Y4Mg3Mn2 (No. 10), (111) surface plane by ML-r2SCAN -> vacuum work function 3.32 eV
ScHfIrZn (No. 216), (210) surface plane by ML-r2SCAN -> vacuum work function 3.63 eV